Estimates from a network trained on simulations for known or invented materials (not first-principles results).

Sc6MnAgPd3O16 (P21) by ML-r2SCAN -> estimated electronic band gap 0.68 eV
YHf<sub>6</sub>Pt<sub>7</sub>Ge<sub>7</sub> (R3, #146) by ML-r2SCAN, quasi-harmonic to first order -> direction-averaged linear expansion coefficient α<sub>L</sub>(300 K) computed with the r2SCAN functional 7.6 10⁻⁶/K
PbSn<sub>0.5</sub>Ti<sub>0.5</sub>O<sub>3</sub>/NaTa<sub>0.5</sub>Sb<sub>0.5</sub>O<sub>3</sub> heterostructure, (001) orientation, at the in-plane lattice constant of SrHf<sub>0.25</sub>Ti<sub>0.75</sub>O<sub>3</sub> by an ML model of a dielectric-dependent hybrid + spin-orbit coupling (remark: this method failed a lab check) -> conduction band offset E<sub>c</sub>(NaTa<sub>0.5</sub>Sb<sub>0.5</sub>O<sub>3</sub>) − E<sub>c</sub>(PbSn<sub>0.5</sub>Ti<sub>0.5</sub>O<sub>3</sub>) 0.54 eV
Nb<sub>2</sub>Po<sub>7</sub>PdO<sub>21</sub> (C2/m, #12) by ML-HSE06 -> estimated electronic band gap 2.27 eV
amorphous SiO2/HfO2 with an oxide layer of 50% Ga and 50% Ho by ML-r2SCAN (remark: a learned potential made the glass; this method failed a lab check; the HfO2 is largely crystalline) -> shift in threshold voltage -0.146 V
BaSi<sub>2</sub>B<sub>2</sub>O<sub>8</sub> (R-3m, #166), neutral vacant O site (VO), oxygen chemical potential at its upper limit by ML-r2SCAN -> defect formation energy 5.71 eV
GeAs<sub>2</sub>O (Pmn2<sub>1</sub>, #31), (001) slab by ML-r2SCAN+rVV10 -> specific surface energy 0.21 J/m^2
In<sub>0.625</sub>Al<sub>0.0625</sub>Ga<sub>0.3125</sub>As<sub>0.8125</sub>Sb<sub>0.1875</sub>/Zn<sub>0.875</sub>Cd<sub>0.125</sub>S<sub>0.25</sub>Se<sub>0.75</sub> heterostructure, (001) orientation, at the in-plane lattice constant of InP by ML-HSE06 + spin-orbit coupling (remark: this method failed a lab check) -> valence band offset E<sub>v</sub>(In<sub>0.625</sub>Al<sub>0.0625</sub>Ga<sub>0.3125</sub>As<sub>0.8125</sub>Sb<sub>0.1875</sub>) − E<sub>v</sub>(Zn<sub>0.875</sub>Cd<sub>0.125</sub>S<sub>0.25</sub>Se<sub>0.75</sub>) 1.07 eV
HfTaBi<sub>2</sub> (P4/nmm, #129) by ML-r2SCAN -> room-temperature resistivity 18.4 μΩ-cm
P-31m BaSb2O6(11-20) on Pna21 ZnCl2(010) by ML-r2SCAN+rVV10 with HSE06 band edges -> valence band offset E<sub>v</sub>(BaSb<sub>2</sub>O<sub>6</sub>) − E<sub>v</sub>(ZnCl<sub>2</sub>) -0.70 eV
Cr<sub>2</sub>SnSe<sub>5</sub> (C2, #5) by ML-r2SCAN+rVV10 -> estimated electronic band gap 0.31 eV
KLiSnTe<sub>3</sub> (P2<sub>1</sub>/m, #11) by ML-r2SCAN+rVV10 -> enthalpy of formation -0.73 eV atom⁻¹